The following values are all machine-learning estimates of the named functional's results, rather than calculations or measurements. Some random noise has been added.

Q: What is the ML-estimated r2SCAN segregation energy (energy change on moving the dopant from inside the semiconductor to its most stable interface site) for the magnesium-on-Si substitution located at the Si (110)/Mo3Ge boundary (remark: an idealized interface)? A: -2.6 eV.
Modelling a Si vacancy neighboring a La-on-Si substitution in 4H-SiC with ML-estimated HSE06, one finds that the binding energy (positive if they attract) (between neutral defects) is about 1.8 eV.
ML-estimated r2SCAN predicts the work of adhesion (energy per area to part the interface into relaxed surfaces, leaving the impurity where the energy is lower) for PtCoO2 (01-12) (delafossite type) covered first with boron at a coverage of 1/4 ML and then with Nb (110) (remark: not checked against measurements) to be 3.4 J/m^2.
Our ML-estimated HSE06 estimate of the E<sub>bind</sub> for neutral pair from neutral constituents (isolated defects minus complex) for the H-Na pair (H<sub>i</sub>–Na<sub>Ge</sub>) in zinc-blende Si<sub>0.5</sub>Ge<sub>0.5</sub> (modeled as an ordered alloy) is 2.70 eV.
For reference, the ML-estimated HSE06 binding energy (positive if they attract) (between neutral defects) for interstitial O next to interstitial S in diamond-cubic Ge (Fd-3m) is 0.35 eV.
The value we adopt for the ML-estimated r2SCAN interfacial segregation energy (energy at the preferred interface site, taking the semiconductor interior as zero) of interstitial hydrogen at the interface of Si (110) with an overlayer of W (remark: an idealized interface) is about -1.6 eV.
The ML-estimated r2SCAN+rVV10 work of adhesion (energy per area to part the interface into relaxed surfaces, leaving the impurity where the energy is lower) for La (001)/GaN (11-20) (wurtzite type) with oxygen at a dose of 1.3e15 cm^-2 between film and substrate (remark: this method failed its lab check) is 1.1 J/m^2.
For a system consisting of silver at an interstitial site at the interface of Si (100) with an overlayer of a-La0.8Si0.2O1.6 (remark: an idealized interface; a learned potential made the glass), the ML-estimated r2SCAN segregation energy is -0.53 eV.
What does ML-estimated HSE06 give for the interstitial trapping energy of the defect in α-germanium made by adding interstitial nickel to a dopant-vacancy complex of composition Be4V (remark: all defects neutral)? about 1.5 eV.
[ML-estimated HSE06] The binding energy (neutral defects, positive if bound) for the complex formed by phosphorus incorporated on the carbon sublattice and interstitial tantalum in 4H-silicon carbide (P6_3mc) is 1.08 eV.
For the Cr-Li pair (Cr_C–Li_i) in C (Fd-3m, #227), the pair binding energy (> 0 is attractive) for neutral pair from neutral constituents at the ML-estimated HSE06 level of theory is 3.7 eV.
We report the ML-estimated r2SCAN interface segregation energy (lowest-energy interface site minus semiconductor bulk site) for one fluorine atom in an interstitial position sitting between the NiSi film and the SiGe (100) surface (remark: an idealized interface) as about -0.8 eV.
Estimated binding energy for neutral pair from neutral constituents (positive means attraction) for a pair made of chromium replacing silicon and beryllium replacing silicon in zinc-blende SiGe (chemically ordered alloy) (ML-estimated HSE06): 0.5 eV.
[ML-estimated HSE06] The complex binding energy for neutral defects (energy cost of separating the pair) for Fe on Hf's site next to interstitial Ni in monoclinic HfO2 (P21/c) is 5.49 eV.
